Output of a DFT surrogate

Within ML-r2SCAN, Zr4ON3 in Pm-3m, #221 is found to have a ρ(300 K) of 22.6 μΩ cm.

Within ML-HSE06 + SOC, In0.5625Al0.4375P/In0.125Al0.0625Ga0.8125As0.6875Sb0.3125 on In0.625Al0.375As(001) (remark: this method failed a lab check) is found to have a band offset VBM(In0.5625Al0.4375P) − VBM(In0.125Al0.0625Ga0.8125As0.6875Sb0.3125) of -0.79 eV.

La2Ga7Ge in P-4m2, #115 was studied in ML-r2SCAN, where its plasma energy ħω_p equals 4.69 eV.

Within ML-r2SCAN, SnNbF6 in P42/nmc, #137 is found to have an average electron effective mass of 11.9 m_0.

the interface between ZrZn2 and Ge(110) was studied in ML-r2SCAN, where its interfacial energy equals 0.27 J/m^2.

ZrO2 with a crystalline HfAlN2 overlayer was studied in ML-r2SCAN (remark: a learned potential made the glass; this method failed a lab check), where its metal gate effective work function equals 3.60 eV.

amorphous Ti57Ga24Y19 oxide was studied in ML-r2SCAN (remark: a learned potential made the glass), where its formation energy per atom equals -2.90 eV/atom.

Within ML-r2SCAN, Hf5CuSn3 in Pm, #6 is found to have a heat of formation of -0.40 eV/atom.

Within ML-r2SCAN+D3, glassy Se47Ge38Ga10Te5 (remark: a learned potential made the glass) is found to have a formation energy per atom of -0.21 eV/atom.

Within ML-r2SCAN, Ho2CdTe4 in Fd-3m, #227 is found to have a r2SCAN-calculated ε_inf of 8.1.

Within ML-r2SCAN+rVV10, amorphous Ge63Te19S8Ga10 (remark: a learned potential made the glass) is found to have a material density of 5.16 g/cm³.

Within ML-r2SCAN with HSE06 band edges, the interface between Ti5Si3 and ZnO(0001) (remark: this method failed a lab check) is found to have a Schottky barrier to the conduction band of -0.82 eV.

Within ML-r2SCAN+rVV10 with HSE06 band edges, the Pm-3m ScPd3(110)/Fm-3m Rb2PtCl6(110) interface (remark: this method failed a lab check) is found to have a Schottky barrier to the conduction band of 0.41 eV.

Within ML-r2SCAN, a dilute Sc dopant in Fe in P63/mmc, #194 is found to have a solution energy relative to the elemental solute of 0.39 eV.

Within ML-r2SCAN, MgGa2 on InAs(001) is found to have an interfacial energy of 0.30 J/m^2.

CsYb(GeO3)2 in I4mm, #107 was studied in ML-r2SCAN, where its average electron effective mass equals 40 m_0.